formula; space group; system; theory; remark; result
Mn4GaMg intermetallic; P-1; magnesium–gallium anti-site defect pair, charge: 0; ML-r²SCAN; -; energy to exchange two nearby atoms 0.40 eV
KMnICl2; P21/m; -; ML-r2SCAN+U; -; bulk modulus 14.8 GPa
yttrium magnesium sulfide Y4MgS5; I4/m; -; ML-r2SCAN+rVV10; -; energy of formation -2.16 eV per atom
Zr3Rh4Zn2 intermetallic; Cccm; -; ML-r2SCAN+rVV10, quasi-harmonic to first order; -; mean linear thermal expansion at 300 K by r2SCAN 9.3 10⁻⁶/K
Y4AlCoGe5Ir3; Ibam; -; ML-r²SCAN; -; bulk modulus 129 GPa
La6In5Sn; Cmmm; -; ML-r²SCAN; -; plasma frequency 2.84 eV
amorphous Al69Sc26Sb5 oxide; -; -; ML-r²SCAN; a learned potential made the glass; predicted gap with tail states 3.90 eV
Cs2TlFeS2O8; P3; -; ML-r²SCAN; -; hole mass 6.7 m_e
indium in molybdenum at 800 K; -; -; ML-r²SCAN; -; free energy of segregation to grain boundaries -0.90 eV
zirconium in aluminum at 800 K; -; -; ML-r²SCAN; -; free energy of segregation to grain boundaries -0.43 eV
AgSbP2Te6(10-10); R-3; -; ML-r2SCAN+rVV10; -; ionization potential 5.08 eV
NaFeCl3; Cmcm; -; ML-r2SCAN+U; -; shear modulus 14.9 GPa
thallium indium gallium selenide TlInGa2Se4; C2/m; gallium diffusion via vacancies, ion charge: 1, path: the easiest; ML-HSE06 on a learned potential's paths; -; migration barrier 1.15 eV
zirconium vanadium technetium oxide ZrV2TcO6; R3; -; ML-r2SCAN+U and HSE06; -; static permittivity 17.5
YSnGe2Au3Se2S4; P-1; -; ML-r2SCAN and r2SCAN+rVV10; -; static permittivity 21.5
selenium in palladium at 600 K; -; -; ML-r²SCAN; -; free energy of segregation to grain boundaries -0.73 eV
Sr9Zn4Cd3Ru4O28; Pm; -; ML-r2SCAN+U; -; shear modulus 51 GPa
lithium barium tantalum oxide LiBa2TaO6; Fm-3m; -; ML-r²SCAN; -; hole mass 2.45 m_e
a-Si0.47Ta0.4Al0.13O1.83N0.203; -; -; an ML model of a learned potential; -; density 4.38 g/cm³
CaSnSbPPd3; Pnma; -; ML-r²SCAN; -; shear modulus 29.2 GPa
a-Si0.52Al0.48O1.194N0.377; -; -; ML-HSE; a learned potential made the glass; predicted gap with tail states 4.59 eV
monolayer HfS2 on a Cu(110) electrode; -; -; ML-r2SCAN+rVV10 with HSE06 band edges; this method failed a lab check; electron barrier 0.27 eV
C12H8Cl2InN2; C2/c; -; ML-r2SCAN+rVV10; -; mean electron mass 6.0 electron masses
PbTeO3; P4mm; interstitial lead (Pb_i) diffusion, ion charge: 2, path: the easiest; ML-r2SCAN on a learned potential's paths; -; migration barrier 0.32 eV